Estimated by a model fitted to DFT

At the ML-predicted r2SCAN+rVV10 level, P4/mmm TiAl (001) deposited on Fm$\bar{3}$m ThP (100) shows a W$_{sep}$ of 2.68 J m-2.

At the ML-predicted r2SCAN+rVV10 level, P4/nmm HfSiS (001) deposited on P2/c InTaO$_{4}$ (010) (remark: this method failed a lab check: work of separation) shows a W$_{sep}$ of 1.31 J m-2.

According to ML-predicted r2SCAN+rVV10, Pnma IrSi (010) deposited on F$\bar{4}$3m CdSe (110) (remark: this method failed a lab check: work of separation) has a W$_{sep}$ of 1.39 J m-2.

According to ML-predicted r2SCAN+rVV10, Fm$\bar{3}$m Pd (100) deposited on Pnnm RuSb$_{2}$ (101) (remark: this method failed a lab check: work of separation) has a W$_{sep}$ of 2.97 J m-2.